Machine-learning estimates, not calculations

At the ML-estimated r2SCAN+rVV10 level, Co(0001) (P63/mmc) on MgGeP2(110) (I-42d) (remark: this method failed a lab check: work of separation) shows an ideal work of separation of 2.5 J/m². According to ML-estimated r2SCAN+rVV10, CuAu(101) on matlockite-structured LaOCl(001) (remark: this method failed a lab check: a work of adhesion's change between two substrates) has an ideal work of separation of 0.5 J/m². At the ML-estimated r2SCAN+rVV10 level, ZrNi3(10-10) (P63/mmc) on MgGeN2(100) (Pna21) (remark: this method failed a lab check: work of separation) shows an ideal work of separation of 3 J/m². According to ML-estimated r2SCAN+rVV10, P63/mcm Y5Ge3(0001) on R-3c Al2O3(0001) (remark: this method failed a lab check: work of separation) has an ideal work of separation of 2.8 J/m². According to ML-estimated r2SCAN+rVV10, FeNi3(110) (Pm-3m) on RuGa2(111) (Fddd) (remark: this method failed a lab check: work of separation) has an ideal work of separation of 3.2 J/m². At the ML-estimated r2SCAN+rVV10 level, Fm-3m LaSb(100) on P21/c Pt5Se4(001) shows an ideal work of separation of 1.4 J/m². According to ML-estimated r2SCAN+rVV10, P-6m2 NbN(10-10) on P4/nmm CaHBr(001) (remark: this method failed a lab check: work of separation) has an ideal work of separation of 0.2 J/m². At the ML-estimated r2SCAN+rVV10 level, YCo5(11-21) (P6/mmm) on Ni2In3(01-11) (P-3m1) shows an ideal work of separation of 2.8 J/m². According to ML-estimated r2SCAN+rVV10, Al(100) (Fm-3m) on NbSe3(001) (P21/m) has an ideal work of separation of 0.9 J/m². According to ML-estimated r2SCAN+rVV10, TlI(001) (Cmcm) on LiZnP(110) (F-43m) has an ideal work of separation of 0.6 J/m². According to ML-estimated r2SCAN+rVV10, P4mm BaTiO3(110) on Pnma Sb2S3(100) has an ideal work of separation of 0.6 J/m². At the ML-estimated r2SCAN+rVV10 level, Pm-3n Mo3Ge(100) on Fm-3m Au(111) shows an ideal work of separation of 3 J/m². At the ML-estimated r2SCAN+rVV10 level, TaNi2(110) (I4/mmm) on Mo(110) (Im-3m) shows an ideal work of separation of 5.1 J/m². At the ML-estimated r2SCAN+rVV10 level, HfS2(0001) (P-3m1) on RbLaS2(10-14) (R-3m) shows an ideal work of separation of 0.4 J/m². At the ML-estimated r2SCAN+rVV10 level, NbGe2(10-11) (P6222) on ScAlN2(010) (Pmc21) [wurtzite (10-10)] (remark: this method failed a lab check: work of separation) shows an ideal work of separation of 1.9 J/m². At the ML-estimated r2SCAN+rVV10 level, Os(0001) on α-MoB-structured WB(110) (remark: this method has passed no lab check, and failed one on pairs that react) shows an ideal work of separation of 4.7 J/m².